# Properties predicted by machine learning for materials that may not exist (not calculations)

We ran ML-r2SCAN on Ba6PtSiBi (0001) [P-6] and found that its E_surf is 0.40 J/m².